Machine-learning estimates, not calculations

## Sc2O3 in Ia-3, Fe migration by the interstitial mechanism, bixbyite, charge +3
surrogate HSE06 results
migration barrier: 1.57 eV

## bulk 2H-WSe2 in P6_3/mmc, No. 194, Ga interstitial migration, q=0
ML-predicted HSE06 results
migration barrier: 1.33 eV

## AlN, migration of the As_{Al}–V_{Al} pair, q=-1
ML-estimated r2SCAN results
migration barrier: 2.91 eV

## diamond-cubic C in Fd-3m, No. 227, Cu interstitial migration, q=-1
estimated r2SCAN results
migration barrier: 1.9 eV

## Ge, migration of the F_{Ge}–V_{Ge} pair, q=-2
ML-r2SCAN results
migration barrier: 1.33 eV

## ZnTe, migration of the Ag_{Zn}–V_{Zn} pair, q=-2
surrogate r2SCAN results
migration barrier: 1.23 eV

## AlAs, migration of the Ga_{Al}–V_{Al} pair, q=-3
estimated HSE06 results
migration barrier: 1.96 eV

## WC-type TaN in P-6m2, No. 187, migration of the Se_{N}–V_{N} pair
surrogate r2SCAN results
migration barrier: 5.32 eV

## InP, vanadium interstitial migration, q=0
ML-estimated r2SCAN results
migration barrier: 1.08 eV

## monoclinic HfO2 in P2_1/c, No. 14, Te interstitial migration, q=0
ML-HSE06 results
migration barrier: 2 eV

## tetragonal ZrO2 in P4_2/nmc, No. 137, Ru interstitial migration, q=+3
ML-r2SCAN results
migration barrier: 2.45 eV

## 4H-SiC in P6_3mc, No. 186, Ru interstitial migration, q=+1
ML-r2SCAN results
migration barrier: 2.31 eV

## rhombohedral LaAlO3 in R-3c, No. 167, Pt interstitial migration, q=+2
ML-r2SCAN results
migration barrier: 2.38 eV

## MgO, Ge interstitial migration, q=+4
estimated r2SCAN results
migration barrier: 2.63 eV

## bixbyite Y2O3 in Ia-3, No. 206, migration of the Sr_{Y}–V_{Y} pair, q=-4
ML-estimated r2SCAN results
migration barrier: 2.76 eV

## rhombohedral YOF in R-3m, No. 166, Zr interstitial migration, q=+4
ML-HSE06 results
migration barrier: 2.1 eV